# Approximate values from a learned model (not calculations)

ML-r2SCAN+rVV10 and r2SCAN gives SrLi2SiTe4 (I222) a longitudinal d_max of 13 pC/N.

ML-r2SCAN predicts that Sr2Ni4GeP3 (P-4m2) has an ε2^inter(1 eV) of 23.

ML-r2SCAN gives Ta9Ni7Ge8 (Pm) an E_coh of 6.1 eV atom⁻¹.

ML-r2SCAN+rVV10 and r2SCAN gives HgTeS4 (P-1) a highest infrared intensity among the vibrational modes of 376 km/mol.